Every entry in this file is a machine-learned estimate of what the listed functional would return, not a calculated or measured result. Some random noise has been added.

Here the bulk-to-interface segregation energy for nitrogen occupying one Si site where Hf5Si3 meets SiGe(110) (remark: an idealized interface) is given by ML-predicted r2SCAN meta-GGA as -4.43 eV.
Property: impurity-modified work of separation; system: the W(110)/quartz-type SiO2(0001) junction incorporating 7.3e14 atoms/cm² of chlorine (remark: not checked against measurements); ML-predicted r2SCAN meta-GGA value: 0.01 J m-2.
When the Sc_i-Cu_Si associate in zinc-blende Si0.5Ge0.5 (F-43m, #216, modeled as an ordered alloy) is treated with ML-predicted HSE06 hybrid DFT, the binding energy (positive if they attract) (between neutral defects) is 2.47 eV.
The short answer is that the ML-predicted HSE06 hybrid DFT incremental binding energy (separate cluster and interstitial minus the combined complex, all neutral) for a vacancy whose nearest neighbours include four Se in diamond cubic Si (Fd-3m) with the Sc_i defect attached is 1.3 eV.
[ML-predicted r2SCAN meta-GGA] The interfacial segregation energy (energy at the preferred interface site, taking the semiconductor interior as zero) for a substitutional bismuth atom at the plane of contact between TaNi2Ga and Si(110) (remark: an idealized interface) is -0.8 eV.
